tetragonal Tb$_5$Si$_2$As (No. 140) / ML-r2SCAN meta-GGA / Debye temperature θ$_D$: 256 K
Sc4Ir5Al (P4/mmm) / ML-r2SCAN meta-GGA / Debye temperature θ$_D$: 355 K
CaBi2Se4 (P1) / ML-r2SCAN+rVV10 / Debye temperature θ$_D$: 178 K
tetragonal B$_{16}$S$_3$N$_{21}$ (No. 119) / ML-r2SCAN meta-GGA / Debye temperature θ$_D$: 1010 K
TaZr3Ga2 (P-3m1) / ML-r2SCAN meta-GGA / Debye temperature θ$_D$: 334 K
orthorhombic AgBaPS$_4$ (No. 26) / ML-r2SCAN+rVV10 / Debye temperature θ$_D$: 212 K
BaCa2Zn4 (Immm) / ML-r2SCAN meta-GGA / Debye temperature θ$_D$: 184 K
CoRhRu2 (I-4m2) / ML-r2SCAN meta-GGA / Debye temperature θ$_D$: 503 K
triclinic calcium titanium oxide (Ca$_{12}$Ti$_8$O$_{27}$) (No. 2) / ML-r2SCAN+U / Debye temperature θ$_D$: 683 K
monoclinic manganese iron phosphide (MnFe$_4$P) (No. 12) / ML-r2SCAN meta-GGA / Debye temperature θ$_D$: 469 K
rhombohedral Mg-Ag-Zn-Pt compound Mg$_4$Ag$_2$ZnPt (No. 166) / ML-r2SCAN meta-GGA / Debye temperature θ$_D$: 278 K
monoclinic NiSrGe$_2$O$_6$ (No. 15) / ML-r2SCAN+U / Debye temperature θ$_D$: 473 K